Estimated by a model fitted to DFT

{"formula": "monoclinic HfO₂", "case": "La atom occupying a Hf lattice site complexed with an O self-interstitial (La_Hf–Oᵢ)", "xc": "ML-HSE06", "binding energy (positive if they attract) (Fermi level at the host's own trapped hole's level) [eV]": 0.62}
{"formula": "alpha-quartz GeO₂", "case": "Ga atom occupying a Ge lattice site complexed with a Sn atom occupying a Ge lattice site (GaGe–SnGe)", "xc": "ML-predicted HSE06", "binding energy (positive if they attract) (Ga_Ge(-1) + Sn_Ge(0) → Ga_Ge–Sn_Ge(-1)) [eV]": -0.03}
{"formula": "HfZrO4", "sg": "Pc", "case": "Ga on Zr's site next to Sc on Hf's site, an ordered alloy", "xc": "surrogate HSE06", "binding energy (positive if they attract) (Ga_Zr(-1) + Sc_Hf(-1) → Ga_Zr–Sc_Hf(-2)) [eV]": -0.07}
{"formula": "beta-Ga₂O₃", "sg": "C2/m, #12", "case": "Sc atom occupying a Ga lattice site complexed with a vacancy on the Ga sublattice (ScGa–VGa)", "xc": "ML-HSE06", "binding energy (positive if they attract) (Sc_Ga(0) + v_Ga(0) → Sc_Ga–v_Ga(0)) [eV]": 0}
{"formula": "cubic diamond (C)", "case": "substitutional P atom complexed with the Fe interstitial (P_C–Feᵢ)", "xc": "surrogate HSE06", "binding energy (positive if they attract) (P_C(0) + Fe_i(-1) → P_C–Fe_i(-1)) [eV]": 2.44}
{"formula": "theta-Al2O3", "sg": "C2/m", "case": "F on O's site next to Mo on Al's site", "xc": "estimated HSE06", "binding energy (positive if they attract) (between neutral defects) [eV]": 1.82}
{"formula": "wurtzite AlN", "sg": "P63mc", "case": "Ge on Al's site next to interstitial Be", "xc": "ML-HSE06", "binding energy (positive if they attract) (Fermi level at the valence band's top) [eV]": -1.24}
{"formula": "diamond cubic Si", "sg": "Fd3̄m, #227", "case": "substitutional vanadium atom complexed with the O interstitial", "xc": "ML-estimated HSE06", "binding energy (positive if they attract) (vanadium_Si(-1) + O_i(0) → vanadium_Si–O_i(-1)) [eV]": 0.38}